ML-r2SCAN+rVV10 with HSE06 band edges gives Sr₃BiN(110) [Pm-3m] contacted by Sr₂Ru₃O₁₀(10-1) [C2/m] (remark: this method failed a lab check) a Schottky barrier height for electrons of 0.88 eV. ML-r²SCAN gives a film of crystalline HfTaN₂ on amorphous HfSiO₄ (remark: a learned potential made the glass; this method failed a lab check) an effective work function (EWF) of 4.67 eV. ML-r2SCAN+rVV10 predicts that Al3Sc(111) on Sc2Si2O7(110) (thortveitite structure) (remark: this method failed a lab check) has a W_sep of 0.84 J/m^2. ML-r2SCAN+rVV10 with HSE06 band edges gives an InAs(110) [F-43m]/La₄Ti₃O₁₂(0001) [R-3] stack a valence band offset (film relative to the substrate) of 2.76 eV.